Output of a DFT surrogate (not calculations)

- NbO12P2SY (space group Cc, No. 9), (010)-oriented surface: ML-r²SCAN surface energy 0.93 J/m²
- CrMoSb4 (space group Cm, No. 8): ML-r²SCAN predicted band gap 0.00 eV
- Cr3O12Rh2 (space group Pbcn, No. 60): ML-r²SCAN+U and HSE06 static permittivity 10.5
- Cu4O8SiSn (space group Pnma, No. 62): ML-r²SCAN+U and HSE06 static permittivity 8.2
- F-43m SiC(110) on P63mc AlN(10-10): ML-r²SCAN+rVV10 (remark: this method failed a lab check) work of separation 2.73 J/m²
- Au5Sn contact on H-terminated diamond(001): ML-r²SCAN with HSE06 band edges (remark: this method failed a lab check) electron barrier 4.91 eV
- amorphous Hf92Mg8 oxynitride with 41% N: ML-r²SCAN+rVV10 (remark: a learned potential made the glass) formation energy -2.83 eV/atom
- Si0.44Sc0.29Mg0.27O1.59 glass: ML-r²SCAN (remark: a learned potential made the glass) predicted gap with tail states 4.30 eV
- Hf2Sc2Zn3 (space group P6/mmm, No. 191): ML-r²SCAN, quasi-harmonic to first order mean linear thermal expansion at 300 K by r2SCAN 10.7 10⁻⁶/K
- La2P4Si (space group Pnnn, No. 48): ML-r²SCAN bulk modulus 75 GPa
- NaBaRhH6 (space group P-1): ML-HSE predicted band gap 3.92 eV
- Si-Sr-Al-O glass (cation ratio Si:Sr:Al = 42:38:20): ML-r²SCAN with HSE06's shift (remark: a learned potential made the glass; this method failed a lab check) predicted Tauc gap 5.98 eV